Rough figures, taken from calculations and perturbed at random

Compound, Space group, System, Method, Remark, Result
wurtzite GaN, P6_3mc, Li at the Ga position complexed with interstitial H, approximate HSE06 hybrid DFT, -, acceptor level (0/-1) below Ec 2.49 eV
monoclinic HfO2, -, Ba at the Hf position complexed with C at the O position, approximate HSE06 hybrid DFT, the host may rearrange around Ba_Hf–C_O(+4); Ba_Hf–C_O(+4) may not be converged, transition level (+4/+2) below Ec 3.26 eV
zinc-blende GaAs, F-43m, C on As's site next to Cu on Ga's site, approximate HSE06 hybrid DFT, C_As–Cu_Ga(0) may not be converged, acceptor level (0/-1) below Ec 1.18 eV